Properties predicted by machine learning for materials that may not exist (not simulated directly):

ML-r²SCAN predicts that Ga3Zr4Ge (110) [No. 25] has a surface energy of 1.73 J/m².
ML-HSE predicts that Sn2SrTe3 [No. 164] has a predicted band gap of 1.06 eV.
ML-r²SCAN predicts that KCa6O8 [No. 2] has an energy of formation of -2.69 eV per atom.
ML-HSE predicts that SrLa3SiSe7 [No. 173] has a predicted band gap of 1.08 eV.
ML-r2SCAN+rVV10 gives W(110) on Sn-ended CaSnO3(010) (orthorhombic perovskite structure) (remark: this method failed a lab check) a work of separation of 3.20 J/m².
ML-r2SCAN with hybrid band edges gives amorphous Y0.6La0.4O1.5 on monolayer MoTe2 (remark: a learned potential made the glass; this method failed a lab check) an electron barrier of 3.04 eV.
ML-r2SCAN+rVV10 gives the (01-18) surface of Rb2BrCl5 [R-3m] (from the bulk band edges) an ionization potential of 6.66 eV.
ML-r²SCAN predicts that La6Th2AlSb12Rh3 [No. 8] has a predicted band gap of 0.00 eV.
ML-r2SCAN+rVV10 with HSE06 band edges gives B on S's site in RbYS2 [R-3m] (remark: further charges may be stable) a transition level above valence band (0/-1) of 1.87 eV.
ML-HSE predicts that TiRh3Mn8O16 [No. 121] has a predicted band gap of 0.98 eV.
ML-r2SCAN with HSE06's shift gives amorphous In29Sb16Te55 (remark: a learned potential made the glass; this method failed a lab check) a predicted Tauc gap of 0.76 eV.
ML-r2SCANh predicts that HgLi3Na3Cl8 [No. 166] has a predicted band gap of 3.98 eV.